Crystal  Symmetry  System  Method  Remark  Result
(HfO2)0.649(La2O3)0.236(Al2O3)0.115 glass  -  -  ML-r²SCAN+rVV10  a learned potential made the glass  energy of formation -3.69 eV per atom
InAlAs (In content 87.5%)/InGaAs (In content 6.25%) on a (001) GaP substrate  -  -  ML-HSE06 + SOC  this method failed a lab check  valence band discontinuity ΔEv (positive if higher in In0.875Al0.125As) 0.22 eV
VBWC  I41md, tetragonal  -  ML-r²SCAN, quasi-harmonic to first order  -  mean linear thermal expansion coefficient at 300 K from r2SCAN 5.6 ppm/°C
Al2InAs3  Cc, monoclinic  Rh incorporated on the In sublattice, at the chemical potential limit most favorable to the defect  ML-r²SCAN+rVV10 with HSE06 band edges  further charges may be stable  formation energy with the Fermi level at midgap 2.57 eV
Ge37Te50S13 glass (at.%)  -  -  ML-r²SCAN+D3  a learned potential made the glass  ΔEf 0.00 eV per atom
In3AsSe3  Pmm2  -  ML-r²SCAN+rVV10  without LO-TO splitting  top zone-centre optical mode 243 cm-1
Zn4Ge43Se53 glass (at.%)  -  -  ML-r²SCAN with HSE06's shift  a learned potential made the glass; this method failed a lab check  estimated Tauc band gap 1.04 eV
GaN(0001)–MnSi interface  -  -  ML-DFT (r2SCAN)  -  specific interfacial energy 2.49 J/m²
1L-MoSSe (S side down)/IrTe2 interface  -  -  ML-r²SCAN+rVV10  -  unrelaxed work of separation W_sep 0.32 J/m²
BAs(110)–Cu2Sb interface  -  -  ML-DFT (r2SCAN)  -  specific interfacial energy 1.17 J/m²
Ru4Fe3Si  R-3m, rhombohedral  (02-21) face  ML-DFT (r2SCAN)  -  surface energy γ 2.74 J/m²
La on β-Ga2O3(001)  -  -  ML-r²SCAN with HSE06 band edges  this method failed a lab check  n-type Schottky barrier -0.12 eV
Fm-3m Au(110) on I-4 ZnGa2S4(100)  -  -  ML-r²SCAN+rVV10  this method failed a lab check  work of separation 0.89 J/m²
Pa3Sr5O12  P-62m, hexagonal  vacancy-mediated O self-diffusion, path: the easiest  ML-r²SCAN on a learned potential's paths  -  diffusion energy barrier 1.43 eV
Ba2Mg2Sb2O  P63/mmc  F on O's site  ML-hybrid DFT (HSE06)  further charges may be stable  trap level Et − Ev (0/1+) 1.54 eV
Li3P  P63/mmc  -  ML-DFT (r2SCAN)  without LO-TO splitting  top zone-centre optical mode 485 cm-1
half-Heusler YNiSb(100) grown on orthorhombic Sr2PdO3(001)  -  -  ML-r²SCAN+rVV10  this method failed a lab check  work of separation 1.26 J/m²
amorphous SiO2/HfO2 with a mixed-oxide dipole layer (75% Sc, 25% Mg)  -  -  ML-DFT (r2SCAN)  a learned potential made the glass; this method failed a lab check; the HfO2 is largely crystalline  threshold voltage shift ΔVth -0.185 V
BeHg2Te3  Cmc21, orthorhombic  Li incorporated on the Hg sublattice, at the chemical potential limit most favorable to the defect  ML-r²SCAN+rVV10 with HSE06 band edges  further charges may be stable  formation energy with the Fermi level at midgap -0.10 eV
β-Al0.75In0.25GaO3/β-Al2O3 on a (001) β-Al1.5In0.25Ga0.25O3 substrate  -  -  an ML model of a dielectric-dependent hybrid + SOC  this method failed a lab check  valence band discontinuity ΔEv (positive if higher in β-Al0.75In0.25GaO3) 0.34 eV
Be2SeO  R3m, rhombohedral  -  ML-DFT (r2SCAN)  -  shear elastic modulus 84 GPa
GaInBe2MnP4  Cmc21, orthorhombic  -  ML-r²SCAN+rVV10  -  estimated energy gap 0.75 eV
SnAl3Mn4  P-1, triclinic  (110) face  ML-DFT (r2SCAN)  -  surface energy γ 1.17 J/m²
WCoMg2O6  P21/c, monoclinic  -  ML-r²SCAN+U+rVV10  -  compression modulus 164 GPa
V2Al2GeN2  Cmcm, orthorhombic  (130) face  ML-DFT (r2SCAN)  -  workfunction 3.90 eV
1L-ZrNCl/Ga(010) interface  -  -  ML-r²SCAN+rVV10  -  unrelaxed work of separation W_sep 0.19 J/m²
ordered CuPdSe0.5S0.5  Cmcm, orthorhombic  -  ML-hybrid DFT (HSE06)  -  estimated energy gap 0.00 eV
α-Ga2O3(0001)–Ca interface  -  -  ML-DFT (r2SCAN)  -  specific interfacial energy -6.35 J/m²
IrPbAgF6  P-31c, trigonal  -  ML-hybrid DFT (HSE06)  -  ε_inf 2.82
AcLa3Bi4Cl8O8  P-6m2  -  ML-DFT (r2SCAN)  -  Tr(κL)/3 of the isotopically pure material at 300 K (BTE, r2SCAN functional) 2.03 W m-1 K-1
TaFrO3  C2/m, monoclinic  F incorporated on the O sublattice  ML-r²SCAN with HSE06 band edges  further charges may be stable  trap level Et − Ev (0/1+) 4.38 eV
Ba2SrCdCl6  Pnma  -  ML-r²SCAN+rVV10  -  compression modulus 30.4 GPa